Rough figures, taken from calculations and perturbed at random

monoclinic HfO2 (P21/c), nearest-neighbour pair of a vacancy on the O sublattice and the N_O substitutional defect by approximate HSE06 (remark: at or just beyond a band edge in HSE06) -> transition level for -2/-3 relative to the VBM 5.65 eV
α-Al2O3 (R-3c), complex of hafnium substituting for aluminum and a Mg_Al substitution by approximate HSE06 -> E(0/-1) − E_VBM 7.44 eV
monoclinic ZrO2, Mg_Zr-Nb_Zr complex by approximate HSE06 (remark: the host may rearrange around Mg_Zr–Nb_Zr(+1)) -> energy of the +1/-1 transition above the valence band top 1.41 eV
4H-SiC (P63mc), complex of B replacing a C atom and substitutional Mg on the Si sublattice by approximate HSE06 (remark: B_C–Mg_Si can rearrange into a lower defect) -> position of the -1/-2 level above the VBM 2.14 eV
wurtzite AlN, Hf_Al-Hf_Al complex by approximate HSE06 -> energy of the -1/-2 transition above the valence band top 5.69 eV
wurtzite GaN (P63mc), Si_Ga substitutional defect with a vacancy on the N sublattice as its nearest neighbour by approximate HSE06 (remark: Si_Ga–v_N(+4) may not be converged) -> transition level above valence band (+4/+2) 0.33 eV
diamond cubic Si (Fd-3m), nearest-neighbor pair of a C_i interstitial and tellurium in place of one silicon atom by approximate HSE06 (remark: the host may rearrange around Te_Si–C_i(+1)) -> transition level above valence band (+2/+1) 0.25 eV
alpha-quartz SiO2 (P3221), one S atom in place of a host O atom and the Ge_Si substitutional defect on neighbouring sites by approximate HSE06 (remark: Ge_Si–S_O(+3) may not be converged; the host may rearrange around Ge_Si–S_O(+3)) -> E(+3/+1) − E_VBM 0.39 eV
rutile SnO2, nearest-neighbor pair of a H_i interstitial and a nitrogen atom occupying an oxygen site by approximate HSE06 -> thermodynamic +1/0 level above the valence band 0.55 eV
rhombohedral perovskite LaAlO3, La vacancy by approximate HSE06 -> ε(-2/-3) referenced to the valence band edge 1.34 eV
ZnTe (F-43m), complex of chlorine at a tellurium site and a zinc vacancy by approximate HSE06 -> ε(+1/0) referenced to the valence band edge 0.33 eV
zinc-blende InP (F-43m), V_In-V_P pair by approximate HSE06 (remark: v_In–v_P(+2) can rearrange into a lower defect; at or just beyond a band edge in HSE06) -> (+2/+1) level measured from the valence band maximum -0.23 eV